# Surrogate-model predictions

When ScMg2Ni (I4/mmm) is calculated with ML-r²SCAN, the K0 is 62 GPa.
We ran ML-r2SCAN with HSE06 band edges on F_{O} in triclinic K2Ca4Si8O21 (P-1) (optimal growth conditions for forming the defect) (remark: further charges may be stable) and found that its defect formation energy at mid-gap is 0.3 eV.
We ran ML-r²SCAN on a neutral Pt vacancy in Zr7Pt3 (P63mc) (Pt-rich) and found that its energy of formation is 3.7 eV.
We ran ML-RPBE on a (2 2 1)-oriented orthorhombic Fe5Ga3 surface (Cmmm) and found that its hydrogen adsorption energy calculated with the RPBE functional is -0.7 eV.
When AgCu2TaSe4 (P-42m) (temperature: 300) is calculated with ML-r²SCAN, the isotope-pure κph at T = 300 K, averaged over directions (BTE, r2SCAN) is 4 W/m·K.
We ran ML-r2SCAN+rVV10 on SnO monolayer/Td-MoTe2 and found that its unrelaxed interfacial cleavage energy is 0.2 J/m².
We ran ML-r2SCAN+rVV10 on C2/m AlWO4(20-1) on Pm-3m BaSnO3(100) (remark: this method failed a lab check) and found that its work of separation is 1.1 J/m².
We ran ML-r²SCAN on monoclinic Ni2AgPd4Rh3Au2 (Pm) and found that its enthalpy of formation is 0.0 eV atom⁻¹.